# Estimates from a network trained on simulations for possibly hypothetical materials

Calculations on the (111) surface of GeCa3 [Pm-3m] with ML-RPBE yield a RPBE ΔE_ads(*H) of -0.72 eV.